Source of all values: a machine-learned model estimating the named method's output, not calculations or measurements. Some random noise has been added.

With exchange and correlation described by ML-r2SCAN, the dopant segregation energy (best interface site relative to the semiconductor interior, negative if the interface is preferred) for the amorphous In0.9P0.1O1.6/Si(001) heterointerface hosting a substitutional Se atom (remark: an idealized interface; a learned potential made the glass) is -1.2 eV.
In the case of the Cu_i defect in the interfacial region of amorphous La0.6Al0.4O1.5/Ge(001) (remark: an idealized interface; a learned potential made the glass), the dopant segregation energy (positive if the dopant prefers the semiconductor interior to every interface site) from ML-r2SCAN is about -1.2 eV.
ML-r2SCAN interface segregation energy (referenced to the dopant inside the semiconductor, negative if the best interface site attracts it) for the IrGa/Si(111) heterointerface hosting one Se atom in place of a host Si atom (remark: an idealized interface): -2.3 eV.
Within the ML-r2SCAN approximation, the interfacial dopant segregation energy for the Sn_Si substitutional defect at the interface of LaGe on Si(001) (remark: an idealized interface) takes the value -0.9 eV.
Density functional theory with ML-r2SCAN puts the interface segregation energy (referenced to the dopant inside the semiconductor, negative if the best interface site attracts it) for one Ta atom in an interstitial position at the plane of contact between TaPd2 (relaxed from COD 1523675) and Ge(110) (remark: an idealized interface) at about -3.32 eV.
Next is the Au interstitial at the junction of PdGe and Si(001) (remark: an idealized interface), where ML-r2SCAN puts the segregation energy at about -2.2 eV.
The predicted bulk-to-interface segregation energy for the Au interstitial at the Rh/Si(001) interface (remark: an idealized interface), using ML-r2SCAN, is about -2.28 eV.
Estimated bulk-to-interface segregation energy for Bi at a site normally held by Ge in the interfacial region of ZrGe/Ge(110) (remark: an idealized interface) (ML-r2SCAN): -1.55 eV.
For the Mo3Ga/Si(111) interface with the Sc_i defect (remark: an idealized interface), the ML-r2SCAN interface segregation energy (lowest-energy interface site minus semiconductor bulk site) is -2.8 eV.
